Compound	Symmetry	Case	Functional	Remark	Result
Sc4InC2S (10-12) surface	P-6m2, #187	-	ML-DFT-r2SCAN	-	ΔE_ads(OH) at the r²SCAN level -2.74 eV
Hf3S4	P63/m, #176	-	ML-DFT-r2SCAN	-	electrical resistivity at 300 K 64 μΩ-cm
Ba5Sc6O14	P21/c, #14	substitutional Y on the O site (Y_O), in the growth regime where the defect forms most readily	ML-r2SCAN with HSE06 band edges	further charges may be stable	defect formation energy at mid-gap 1.05 eV
BaH2	Fm-3m, #225	-	ML-r2SCAN, quasi-harmonic to first order	-	r²SCAN orientation-averaged coefficient of linear thermal expansion at room temperature 17.8 ppm/K
ZrHfCs2	R-3m	-	ML-DFT-r2SCAN	-	ħω_p (r²SCAN) 2.28 eV
MgSiAsP (0 1 0) surface	I212121, #24	-	ML-r2SCAN+rVV10	-	E_vac − E_VBM 5.60 eV
46In2O3·42.3HfO2·11.7ZnO glass	-	-	ML-r2SCAN+rVV10	a learned potential made the glass	formation energy per atom -2.39 eV/atom
cubic GaAs(110)/trigonal CaCd2As2(0001) stack	-	-	ML-r2SCAN+rVV10 with HSE06 band edges	-	VBO (film − the substrate) -0.30 eV
Ti2Co2Sn	R-3m, #166	-	ML-DFT-r2SCAN	-	unscreened plasma frequency 2.67 eV
57.1SnO2·14.9Ga2O3·18.6ZrO2·9.3In2O3 glass	-	-	ML-r2SCAN+rVV10	a learned potential made the glass	formation energy per atom -2.10 eV/atom
Cu13Si2 (1 0 -1) surface	P-1, #2	-	ML-DFT-r2SCAN	-	surface formation energy 1.50 J/m^2
ScPt2In	P63/mmc, #194	-	ML-DFT-r2SCAN	-	unscreened plasma frequency 4.69 eV
42.9ZnO·30.8GeO2·9.9Ga2O3·16.5HfO2 glass	-	-	ML-r2SCAN+rVV10	a learned potential made the glass	elastic modulus 96 GPa
NaK5Mg2V8B18F2	P3m1, #156	-	ML-DFT-r2SCAN	-	ΔHf -0.71 eV/atom
scheelite-type CaZnF4(101) grown on tetragonal SnO2(100)	-	-	ML-r2SCAN+rVV10	this method failed a lab check	ideal work of separation 1.29 J/m^2
rhombohedral Sb2Te2Se(0001) with a D022 NbGa3(101) overlayer	-	-	ML-r2SCAN+rVV10 with HSE06 band edges	this method failed a lab check	Schottky barrier to the conduction band -0.19 eV